ML-HSE06 predicts that Li3BiO4 (P2/c) has an electronic dielectric constant of 3.87.

ML-HSE06, on the structure from r2SCANh predicts that rhombohedral NaBa3NbO6 (R-3c, No. 167) has a HSE06 electronic dielectric constant of 3.78.